Surrogate-model predictions

Within ML-estimated r2SCAN+rVV10, Sc5Ge3(0001) on V2AlC(0001) is found to have a work of separation per unit area of 3.88 J m⁻².
LaGaO3(100) on KMgH3(110) was studied in ML-estimated r2SCAN+rVV10, where its work of separation per unit area equals 2.13 J m⁻².